# Predictions of a model fitted to DFT for possibly hypothetical materials (not simulated directly)

Crystal; Theory; Remark; Vth change [V]
a-SiO2/a-HfO2 heterostructure with a ternary oxide interlayer of 75 cation% Zr and 25 cation% Th; ML-r²SCAN; "a learned potential made the glass; this method failed a lab check; the HfO2 is largely crystalline"; -0.177
a-SiO2/a-HfO2 heterostructure with a ternary oxide interlayer of 50 cation% Ca and 50 cation% U; ML-r²SCAN; "a learned potential made the glass; this method failed a lab check; the HfO2 is largely crystalline"; -0.382
stack with Nb oxide between amorphous SiO2 and amorphous HfO2 at a coverage of 3.6×10¹⁴ cations/cm²; ML-r²SCAN; "a learned potential made the glass; this method failed a lab check; the HfO2 is largely crystalline"; -0.238
a-SiO2/a-HfO2 heterostructure with a ternary oxide interlayer of 75 cation% Pm and 25 cation% Rb; ML-r²SCAN; "a learned potential made the glass; this method failed a lab check; the HfO2 is largely crystalline"; -0.931
amorphous SiO2/HfO2 with an oxide layer of 50% Sc and 50% Te; ML-r²SCAN; "a learned potential made the glass; this method failed a lab check; the HfO2 is largely crystalline"; -0.478
a-SiO2/a-HfO2 heterostructure with a ternary oxide interlayer of 50 cation% Ge and 50 cation% V; ML-r²SCAN; "a learned potential made the glass; this method failed a lab check; the HfO2 is largely crystalline"; -0.179
amorphous SiO2/HfO2 with an oxide layer of 50% Nd and 50% Na; ML-r²SCAN; "a learned potential made the glass; this method failed a lab check; the HfO2 is largely crystalline"; -1.155
amorphous SiO2/HfO2 with an oxide layer of 75% Li and 25% Gd; ML-r²SCAN; "a learned potential made the glass; this method failed a lab check; the HfO2 is largely crystalline"; -0.772